Calculated results with some random noise added

HfZrO4 in Pc, N on O's site next to Sr on Hf's site, an ordered alloy by approximate hybrid DFT (HSE06) -> E(1-/3-) - E_VBM 2.82 eV
hexagonal boron nitride, Si_B–Mg_B center by approximate hybrid DFT (HSE06) -> E_bind for Mg_B⁰ + Si_B¹⁺ ⇌ (Mg_B–Si_B)¹⁺ (> 0 is attractive) 0.66 eV
alpha-gallium nitride, Be_i–Fe_Ga center by approximate hybrid DFT (HSE06) -> E_bind for Fe_Ga¹⁻ + Be_i²⁺ ⇌ (Fe_Ga–Be_i)¹⁺ (> 0 is attractive) 1.71 eV
α-alumina in R-3c, Vac_Al–Ga_Al center by approximate hybrid DFT (HSE06) (remark: Ga_Al–v_Al(+2) can rearrange into a lower defect; Ga_Al–v_Al can rearrange into a lower defect; v_Al(+2) can rearrange into a lower defect; the host may rearrange around v_Al(+2); v_Al can rearrange into a lower defect) -> E_bind for Ga_Al⁰ + Vac_Al²⁺ ⇌ (Ga_Al–Vac_Al)²⁺ (> 0 is attractive) -0.56 eV